# Approximate values from a learned model for materials that may not exist (not calculations)

1. K0.5Ag0.5SbO3/NaTaO3 on Ca0.5Pb0.5Zr0.5Ge0.5O3(001): an ML model of a dielectric-dependent hybrid + spin-orbit coupling (remark: this method failed a lab check) conduction band offset ΔEc (positive if lower in K0.5Ag0.5SbO3) 2.4 eV
2. Fm-3m CaS(100) on Pn-3m Cu2O(110): ML-r2SCAN+rVV10 with HSE06 band edges valence band offset ΔEv (positive if lower in Cu2O) -0.8 eV
3. C9H15N9OZn [#74]: ML-r2SCAN+rVV10 CBM effective mass 5 m₀
4. Ca2Ag6Pt7Rh9 [#164]: ML-r2SCAN meta-GGA plasma frequency 3.8 eV
5. La2WO6 [I41/acd]: ML-r2SCAN meta-GGA mean linear CTE at 300 K 10 10⁻⁶/K
6. C10H6Cl4GaNSe2 [#2]: ML-HSE06 hybrid DFT estimated Eg 2.4 eV
7. Sr3Mn4Hg3P6O29 [I-42m]: ML-r2SCAN+U ΔHf -2.3 eV/atom
8. a-SiO2/a-HfO2 interface with Be–Ga oxide interlayer (cation ratio 75:25): ML-r2SCAN meta-GGA (remark: a learned potential made the glass; this method failed a lab check; the HfO2 is largely crystalline) threshold-voltage change (ΔVTH) 0.14 V
9. Gd3ZrFe3Ru2O14 [P1]: ML-r2SCAN+U (remark: without LO-TO splitting) maximum zone-center phonon frequency (no LO-TO splitting) 708 1/cm
10. Cs2LiScCl6 [#3]: ML-r2SCAN+rVV10 effective mass of a hole (m*h) 3 m₀
11. (010) Y3Nb2Zn5Cu12Au4 surface [#35]: ML-RPBE RPBE adsorption energy of H -0.4 eV
12. Ca2HPoSeO5F3 [#14]: ML-r2SCAN meta-GGA shear modulus μ 28 GPa
13. (010) barium triselenide surface [#18]: ML-r2SCAN+rVV10 E_surf 0.5 J/m²
14. LaIr3Ga4 [P4/mmm]: ML-r2SCAN meta-GGA estimated Eg 0.0 eV
15. non-crystalline Y0.75Ti0.17La0.08O1.585: ML-r2SCAN with HSE06's shift (remark: a learned potential made the glass; this method failed a lab check) estimated Tauc bandgap Eg 4.6 eV
16. Rb4Fe3Si3O12 [#111], 300 K: ML-r2SCAN meta-GGA κ_lat without phonon-isotope scattering 1.4 W/(m K)
17. Y2PtAl [Amm2]: ML-r2SCAN, quasi-harmonic to first order r²SCAN orientation-averaged coefficient of linear thermal expansion at 300 K 11 10⁻⁶/K
18. AlxGa1−xP (x = 0.5)/Ge heterojunction, coherently strained to (001)-oriented In0.0625Al0.9375P: ML-HSE06 + spin-orbit coupling (remark: this method failed a lab check) valence band offset ΔEv (positive if lower in Ge) -1.6 eV
19. Ga2AsP (110)–Ta5Si3 interface: ML-r2SCAN meta-GGA specific interfacial energy 1.4 J/m²
20. PbMn2O6 [#162]: ML-r2SCAN meta-GGA effective mass of a hole (m*h) 4 m₀
21. (010) As2Pt2Se3O3 surface [#14], from the bulk band edges: ML-HSE06 hybrid DFT E_vac − E_VBM 6.0 eV
22. Cd (0001) (P6_3/mmc) on a ZrTe2 (0001) (P-3m1) substrate: ML-r2SCAN+rVV10 (remark: this method failed a lab check) work per unit area to separate the interface into two free surfaces 0.6 J/m²
23. Ti3V3Au2 [Pmm2], (100) surface: ML-r2SCAN meta-GGA energy of adsorption of NH3 (r²SCAN meta-GGA) -1.4 eV
24. non-crystalline Zr0.56Mg0.31Ta0.13O1.755: ML-r2SCAN meta-GGA (remark: a learned potential made the glass) low-frequency dielectric constant 20